Properties predicted by machine learning (not calculations)

ML-r2SCAN with HSE06 band edges run on Cr₃Ga in contact with AlN (0001) (remark: this method failed a lab check) finished: electron barrier = 2.31 eV
ML-r2SCAN with HSE06 band edges run on Ca₅Ag₃ in contact with AlN (0001̄) (remark: this method failed a lab check) finished: electron barrier = 2.48 eV
ML-r2SCAN with HSE06 band edges run on VSi₂ in contact with AlGaN₂ (0001) (remark: this method failed a lab check) finished: electron barrier = 1.63 eV
ML-r2SCAN with HSE06 band edges run on BaSi in contact with 6H-SiC (0001̄) (remark: this method failed a lab check) finished: electron barrier = 1.70 eV
ML-r2SCAN with HSE06 band edges run on ZrAl₃ in contact with SiGe (001) (remark: this method failed a lab check) finished: electron barrier = 0.48 eV
ML-r2SCAN with HSE06 band edges run on Pt₃Si in contact with ZnSe (001) (remark: this method failed a lab check) finished: electron barrier = 1.25 eV
ML-r2SCAN with HSE06 band edges run on PdIn in contact with Ge (001) (remark: this method failed a lab check) finished: electron barrier = 0.63 eV
ML-r2SCAN with HSE06 band edges run on MoRh₃ in contact with AlGaAs₂ (001) (remark: this method failed a lab check) finished: electron barrier = 0.96 eV
ML-r2SCAN with HSE06 band edges run on Ca₂N in contact with InGaAs₂ (110) (remark: this method failed a lab check) finished: electron barrier = -0.18 eV
ML-r2SCAN with HSE06 band edges run on ScB₂ in contact with c-BN (110) (remark: this method failed a lab check) finished: electron barrier = 3.00 eV
ML-r2SCAN with HSE06 band edges run on Nb3Pt on AlN(0001) (remark: this method failed a lab check) finished: electron barrier = 2.67 eV
ML-r2SCAN with HSE06 band edges run on ScP in contact with InGaAs₂ (110) (remark: this method failed a lab check) finished: electron barrier = -0.01 eV
ML-r2SCAN with HSE06 band edges run on LaC₂ in contact with BP (001) (remark: this method failed a lab check) finished: electron barrier = 0.91 eV
ML-r2SCAN with HSE06 band edges run on ZrH in contact with O-terminated diamond (111) (remark: this method failed a lab check) finished: electron barrier = 3.87 eV
ML-r2SCAN with HSE06 band edges run on YAu in contact with AlN (0001̄) (remark: this method failed a lab check) finished: electron barrier = 2.08 eV
ML-r2SCAN with HSE06 band edges run on Ti₂Pd in contact with Ga₂AsSb (110) (remark: this method failed a lab check) finished: electron barrier = 0.01 eV
ML-r2SCAN with HSE06 band edges run on CuS in contact with Si (001) (remark: this method failed a lab check) finished: electron barrier = 0.34 eV
ML-r2SCAN with HSE06 band edges run on Ta3B4 on AlGaSb2(110) (remark: this method failed a lab check) finished: electron barrier = 0.30 eV
ML-r2SCAN with HSE06 band edges run on ZrZn in contact with GaN (101̄0) (remark: this method failed a lab check) finished: electron barrier = 0.70 eV
ML-r2SCAN with HSE06 band edges run on Hf₂Ga₃ in contact with AlGaN₂ (101̄0) (remark: this method failed a lab check) finished: electron barrier = 1.51 eV
ML-r2SCAN with HSE06 band edges run on ZrIr₂ in contact with ZnO (0001) (remark: this method failed a lab check) finished: electron barrier = -0.75 eV
ML-r2SCAN with HSE06 band edges run on Sc₃In in contact with AlGaN₂ (101̄0) (remark: this method failed a lab check) finished: electron barrier = 1.56 eV
ML-r2SCAN with HSE06 band edges run on Rh₂P in contact with Si (111) (remark: this method failed a lab check) finished: electron barrier = 0.51 eV
ML-r2SCAN with HSE06 band edges run on CaAg in contact with AlGaN₂ (101̄0) (remark: this method failed a lab check) finished: electron barrier = 1.95 eV
ML-r2SCAN with HSE06 band edges run on ZrCr₂ in contact with Si (001) (remark: this method failed a lab check) finished: electron barrier = 0.37 eV
ML-r2SCAN with HSE06 band edges run on YSi in contact with diamond (111) (remark: this method failed a lab check) finished: electron barrier = 4.08 eV
ML-r2SCAN with HSE06 band edges run on HfMo₂ in contact with c-BN (110) (remark: this method failed a lab check) finished: electron barrier = 3.21 eV
ML-r2SCAN with HSE06 band edges run on WIr in contact with AlN (101̄0) (remark: this method failed a lab check) finished: electron barrier = 2.99 eV
ML-r2SCAN with HSE06 band edges run on OsO2 on Ge(110) (remark: this method failed a lab check) finished: electron barrier = 0.39 eV
ML-r2SCAN with HSE06 band edges run on NbS in contact with GaN (101̄0) (remark: this method failed a lab check) finished: electron barrier = 0.84 eV
ML-r2SCAN with HSE06 band edges run on Ti₂Ga₃ in contact with Ge (110) (remark: this method failed a lab check) finished: electron barrier = 0.48 eV
ML-r2SCAN with HSE06 band edges run on ErZn12 on BeTe(110) (remark: this method failed a lab check; 4f levels left out) finished: electron barrier = 1.64 eV